Rough figures, taken from calculations and perturbed at random

## α-Al2O3 (space group R-3c), V_Al vacancy beside substitutional carbon on the aluminum sublattice
approximate HSE06 results
-1/-2 ionization level above the VBM: 1.67 eV

## monoclinic HfO2, Sn_Hf-N_i pair
approximate HSE06 results
transition level above valence band (+2/+1): 1.85 eV